ML estimates for known or invented materials (not simulated directly):

[ML-DFT (r2SCAN)] InVSe₂ (#140): vibrational free energy (1000 K) = -475 meV/atom
[ML-r2SCAN+rVV10] Ba₄TeS₃ (#166): vibrational free energy (1000 K) = -483 meV/atom
[ML-DFT (r2SCAN)] Rb₂MnH₄ (#62): vibrational free energy (1000 K) = -247 meV/atom
[ML-DFT (r2SCAN)] BaCa₃LaNdSb₂O₁₂ (#12): vibrational free energy (1000 K) = -254 meV/atom